Estimated by a model fitted to DFT

Y3Al5O12 (Ia-3d), N_int^-3, garnet; ML-predicted r2SCAN; long-range migration barrier: 1.45 eV
monoclinic HfO2, Fe atom at an interstitial site in charge state +2; ML-predicted HSE06; migration energy: 3.43 eV